Among its properties, SeBiCl [Pnma] has an ML-estimated highest optical phonon frequency of 239 cm-1.
Among its properties, Zr2SnSi [P63/mmc] has an ML-estimated Young's modulus of 180 gigapascals.
Among its properties, Fe3Si2 has an ML-estimated melting point of 1702 kelvins.
Among its properties, Pr6Cd6HgS16 has an ML-estimated electron effective mass of 0.80 m₀.
Among its properties, ZnCu2GeO4 has an ML-estimated band gap energy of 1.42 electronvolts.
Among its properties, Li3B5O9 has an ML-estimated refractive index of 1.6.
Among its properties, Ga4Cu2Se7 has an ML-estimated band gap energy of 1.62 electronvolts.
Among its properties, Cu(HSiO3)2 has an ML-estimated relative permittivity of 3.6.
Among its properties, Y5Ti2CuS5O7 has an ML-estimated band gap energy of 0.64 electronvolts.
Among its properties, AgAlGeS4 has an ML-estimated band gap energy of 3.20 electronvolts.
Among its properties, Na0.9K0.1I has an ML-estimated relative permittivity of 6.8.
Among its properties, As2Pt3S8 has an ML-estimated band gap energy of 1.77 electronvolts.